# Properties predicted by machine learning for known or invented materials

ML-r2SCAN+U+rVV10 predicts that V₂O₃(OH)₂ (C2/m, monoclinic) has a distance to the next conduction band of its spin of 0.08 eV.
ML-r2SCAN+U predicts that CrNb₂O₅N (Pmn2₁, orthorhombic) has a distance to the next conduction band of its spin of 0.08 eV.
ML-r2SCAN predicts that RaRuF₆ (R3̄m, rhombohedral) has a distance to the next conduction band of its spin of 0.00 eV.
ML-r2SCAN+U predicts that KPuO2(CO3) (P63/mmc) has a distance to the next conduction band of its spin of 0.01 eV.
ML-r2SCAN+rVV10 gives Fr₄IrO₄ (I4/m, tetragonal) a distance to the next conduction band of its spin of 0.04 eV.
ML-r2SCAN+rVV10 gives Ag₂FeSiTe₄ (I4̄2m, tetragonal) a distance to the next conduction band of its spin of 0.24 eV.
ML-r2SCAN+rVV10 predicts that CeNdIBrO₂ (P2/m, monoclinic) has a distance to the next conduction band of its spin of 0.06 eV.
ML-r2SCAN+U+rVV10 gives Hg₃MnSe₂F₆ (P3̄m1, trigonal) a distance to the next conduction band of its spin of 0.28 eV.
ML-r2SCAN+U predicts that Tl₂CrP₃O₁₀ (P2₁/c, monoclinic) has a distance to the next conduction band of its spin of 0.00 eV.
ML-r2SCAN predicts that Sr₂TiZn₃CuRhO₁₁ (P3m1, trigonal) has a distance to the next conduction band of its spin of 0.01 eV.
ML-r2SCAN predicts that Eu2(CN2)Cl2 (C2/m) has a distance to the next conduction band of its spin of 0.29 eV.
ML-r2SCAN+U predicts that CaZn₃V₄O₁₂ (P1̄, triclinic) has a distance to the next conduction band of its spin of 0.04 eV.
ML-r2SCAN+U gives Cs₂CrAs₃O₁₀ (P2₁/c, monoclinic) a distance to the next conduction band of its spin of 0.01 eV.
ML-r2SCAN+rVV10 predicts that Rb₃La₂CeCl₁₅ (P2₁, monoclinic) has a distance to the next conduction band of its spin of 0.01 eV.
ML-r2SCAN+U predicts that CaMn₃Pt₄O₁₂ (C2, monoclinic) has a distance to the next conduction band of its spin of 0.11 eV.
ML-r2SCAN+U predicts that Cs₄FeIrO₆ (C2, monoclinic) has a distance to the next conduction band of its spin of 0.05 eV.